Estimated by a model fitted to DFT

Formula & Functional & Remark & Result \\
\hline
Ce(111) on top of Ta-terminated ε-TaN-type TaN(0001) & surrogate r2SCAN+rVV10 & this method has passed no lab check, and failed one on pairs that react & separation work 3.99 J/m2 \\
P$\bar{3}$m1 PtSe$_2$(0001)/I4/mmm TaNi$_2$(110) & surrogate r2SCAN+rVV10 & - & ideal work of separation (W$_{sep}$) 1.89 J/m2 \\
P42/mnm GeO2(110) on Ima2 Ba2In2O5(100) & surrogate r2SCAN+rVV10 & - & ideal work of separation (W$_{sep}$) 2.19 J/m2 \\
P63/mmc Ru(10-10) on I4/mmm OsAl2(001) & surrogate r2SCAN+rVV10 & this method failed a lab check: work of separation & ideal work of separation (W$_{sep}$) 4.36 J/m2 \\
F$\bar{4}$3m BAs(110)/R$\bar{3}$m MgAl$_2$Se$_4$(0001) & surrogate r2SCAN+rVV10 & - & ideal work of separation (W$_{sep}$) 0.27 J/m2 \\
Fm$\bar{3}$m Cu(100)/I$\bar{4}$2m NiSi$_3$P$_4$(100) & surrogate r2SCAN+rVV10 & this method failed a lab check: work of separation & ideal work of separation (W$_{sep}$) 2.33 J/m2 \\
Co(0001) on top of ZnAl$_2$O$_4$(001) & surrogate r2SCAN+rVV10 & this method failed a lab check: a work of adhesion's change between two substrates & separation work 1.25 J/m2 \\
R$\bar{3}$m Pt$_2$Te$_3$(0001)/I$\bar{4}$2m Ag$_2$BaGeS$_4$(100) & surrogate r2SCAN+rVV10 & this method failed a lab check: work of separation & ideal work of separation (W$_{sep}$) 0.31 J/m2 \\
Pm$\bar{3}$m Pd$_3$Sn(100)/P6$_3$/mmc PtSn(10$\bar{1}$0) & surrogate r2SCAN+rVV10 & - & ideal work of separation (W$_{sep}$) 2.63 J/m2 \\
Ga(010) on top of Ta-terminated tungsten carbide-type TaN(10$\bar{1}$2) & surrogate r2SCAN+rVV10 & this method has passed no lab check, and failed one on pairs that react & separation work 3.39 J/m2 \\
Zn(0001) on top of Pd$_2$Si(0001) & surrogate r2SCAN+rVV10 & this method has passed no lab check, and failed one on pairs that react & separation work 2.09 J/m2 \\
Fm-3m SrSe(100) on Pnma YF3(010) & surrogate r2SCAN+rVV10 & - & ideal work of separation (W$_{sep}$) 0.49 J/m2 \\
Pm$\bar{3}$n Nb$_3$Au(100)/P4/nmm SnO(001) & surrogate r2SCAN+rVV10 & this method failed a lab check: work of separation & ideal work of separation (W$_{sep}$) 1.58 J/m2 \\
Pm-3n Nb3Au(100) on P2/c GdTaO4(001) & surrogate r2SCAN+rVV10 & this method failed a lab check: work of separation & ideal work of separation (W$_{sep}$) 2.5 J/m2 \\
Fm$\bar{3}$m Co$_2$FeGa(111)/P$\bar{3}$m1 HfTe$_2$(0001) & surrogate r2SCAN+rVV10 & - & ideal work of separation (W$_{sep}$) 1.65 J/m2 \\
Fm$\bar{3}$m Cu(111)/P$\bar{3}$1m CaSb$_2$O$_6$(10$\bar{1}$1) & surrogate r2SCAN+rVV10 & this method failed a lab check: work of separation & ideal work of separation (W$_{sep}$) 1.49 J/m2 \\